Estimated by a model fitted to DFT

YPO4 (110) [I41/amd] on top of PbF4 (001) [I4/mmm] | ML-r²SCAN+rVV10 | work of interfacial separation: 0.7 J/m2
Nb2AlC (0001) [P63/mmc] on top of Nb5B6 (010) [Cmmm] | ML-r²SCAN+rVV10 | work of interfacial separation: 4.6 J/m2
Im-3m Nb(110) on Pm-3m TbZn(100) | ML-r²SCAN+rVV10 | work of interfacial separation: 3.3 J/m2
P-3m1 Ti2O(10-10) on P63/mmc Be(0001) | ML-r²SCAN+rVV10 | work of interfacial separation: 3.9 J/m2
Fm-3m Ca(111) on R-3m RbHoO2(0001) | ML-r²SCAN+rVV10 (remark: this method failed a lab check: work of separation) | work of interfacial separation: 0.2 J/m2
Cmce Ga(100) on Fd-3m LaNi2(111) | ML-r²SCAN+rVV10 | work of interfacial separation: 2.3 J/m2
LaZn (111) [Pm-3m] on top of Co2Si (001) [Pnma] | ML-r²SCAN+rVV10 | work of interfacial separation: 3 J/m2
Pt (111) [Fm-3m] on top of GaAs (111)B [F-43m] | ML-r²SCAN+rVV10 (remark: this method failed a lab check: work of separation) | work of interfacial separation: 2.5 J/m2
Pd4S (100) [P-421c] on top of Bi2TeO6 (110) [Cmce] | ML-r²SCAN+rVV10 (remark: this method failed a lab check: work of separation) | work of interfacial separation: 1.7 J/m2
Pb (111) [Fm-3m] on top of CdAs2 (100) [I4122] | ML-r²SCAN+rVV10 (remark: this method failed a lab check: work of separation) | work of interfacial separation: 0.8 J/m2
Ga2Se3 (010) [Cc] on top of Cu2ZnGeS4 (110) [I-42m] | ML-r²SCAN+rVV10 | work of interfacial separation: 0.9 J/m2
Ta2Si (211) [I4/mcm] on top of LiCl (100) [Fm-3m] | ML-r²SCAN+rVV10 (remark: this method failed a lab check: work of separation) | work of interfacial separation: 0.4 J/m2
Cmce CoGe2(110) on Pm-3n Cr3Si(111) | ML-r²SCAN+rVV10 | work of interfacial separation: 4.7 J/m2
Pt2Si (101) [I4/mmm] on top of KDyS2 (0001) [R-3m] | ML-r²SCAN+rVV10 (remark: this method failed a lab check: work of separation) | work of interfacial separation: 0.5 J/m2
NiMnSb (111) [F-43m] on top of VH2 (111) [Fm-3m] | ML-r²SCAN+rVV10 | work of interfacial separation: 2.6 J/m2
Ni (111)/polar orthorhombic hafnia-structured ZrO2 (110) interface | ML-r²SCAN+rVV10 (remark: this method failed a lab check: a work of adhesion's change between two substrates) | work of separation (WoS): 1.8 J/m2
CoSi (110) [P213] on top of Cs2SnCl6 (110) [Fm-3m] | ML-r²SCAN+rVV10 (remark: this method failed a lab check: work of separation) | work of interfacial separation: 0.5 J/m2
TiAl (001) [P4/mmm] on top of GaAs (110) [F-43m] | ML-r²SCAN+rVV10 (remark: this method failed a lab check: work of separation) | work of interfacial separation: 3.2 J/m2
NaHoS2 (0001) [R-3m] on top of Bi2OS2 (001) [P4/nmm] | ML-r²SCAN+rVV10 | work of interfacial separation: 0.3 J/m2
Co2FeAl (110) [Fm-3m] on top of LaH2 (110) [Fm-3m] | ML-r²SCAN+rVV10 | work of interfacial separation: 2.1 J/m2
TaS2 (0001) [P63/mmc] on top of Na (100) [Im-3m] | ML-r²SCAN+rVV10 | work of interfacial separation: 1.5 J/m2
I41/amd YSi2(001) on Pmc21 InGaN2(100) [wurtzite (11-20)] | ML-r²SCAN+rVV10 (remark: this method failed a lab check: work of separation) | work of interfacial separation: 2.3 J/m2
BaCeO3 (001) [Pnma] on top of HfS2 (0001) [P-3m1] | ML-r²SCAN+rVV10 | work of interfacial separation: 0.5 J/m2
R-3m Sr3P2O8(0001) on P-31m SrSb2O6(11-20) | ML-r²SCAN+rVV10 | work of interfacial separation: 0.9 J/m2